| crystal | symmetry | functional | result |
|---|---|---|---|
| Ca2Ta4C5 | P-3m1 | ML-r²SCAN | least unscreened plasma energy over polarisations 1.58 eV |
| MgGa4Se7 | C2/c | ML-r²SCAN | electron polaron mass 0.209 m_e |
| K2HgO2 | I4/mmm | ML-r2SCAN + spin-orbit coupling | conduction spin splitting coefficient α 0.0000 eV Å |
| La6Na14ZnTl18 | Pm-3 | ML-r²SCAN | states at Fermi level with spin-orbit coupling 0.312 per eV per atom |